Rough figures, taken from calculations and perturbed at random

approximate HSE06 hybrid DFT predicts that the C_{O}–Nb_{Hf} center in monoclinic HfO2 (P2_1/c) (remark: C_O–Nb_Hf(+5) may not be converged) has a pairing energy (C_{O} (q = +4) + Nb_{Hf} (q = +1) → (C_{O}-Nb_{Hf}) (q = +5), positive means attraction) of -0.74 eV.

approximate HSE06 hybrid DFT predicts that the Al_{Si}–V_{C} center in 4H-SiC (P6_3mc) has a pairing energy (Al_{Si} (q = -1) + V_{C} (q = 0) → (Al_{Si}-V_{C}) (q = -1), positive means attraction) of 0.53 eV.

approximate HSE06 hybrid DFT gives Ge on Al's site next to a vacancy of Al in alpha-Al2O3 (R-3c) (remark: Ge_Al–v_Al(+2) can rearrange into a lower defect; the host may rearrange around Ge_Al–v_Al(+2); Ge_Al–v_Al can rearrange into a lower defect; v_Al(+3) can rearrange into a lower defect; the host may rearrange around v_Al(+3); v_Al can rearrange into a lower defect) a pairing energy (Fermi energy at the valence band edge, positive means attraction) of -0.31 eV.